Estimates, from a fitted model

Table. ML-estimated lattice parameter a [nm].
cubic TePPd (P213) | 0.648
cubic Pd2.696Au0.448Sn0.428In0.428 (Pm-3m) | 0.3928
trigonal TbAgMgAs2 (P-3m1) | 0.4355
tetragonal HfMgSb (I4/mmm) | 0.4155
hexagonal Na5Ga16Ge10 (P63/m) | 0.5834
trigonal H15As2N3C6O (P-3) | 0.941
cubic Li2Al (Fd-3m) | 0.701
Cr2Pd (I4/mmm) | 0.3252
Gd0.1W0.9 (Im-3m) | 0.883
rhombohedral ScAlNiO4 (R-3m) | 0.4726
cubic Tb4Ga12Ni (Im-3m) | 0.825
MoMnV (Im-3m) | 0.3567
rhombohedral Cr12As5 (R3) | 0.715
tetragonal Fe0.885Co0.885Ni0.96Ru0.27P (I-4) | 0.899
cubic FeBiN (F-43m) | 0.4917
Sr4Sn20Pd3 (Pm-3n) | 0.896